formula & space group & system & theory & lattice thermal conductivity along [001] [W/(m·K)] \\
\hline
Mn2TiSnO6 & R3 & at 300 K & ML-r²SCAN+U & 6.9 \\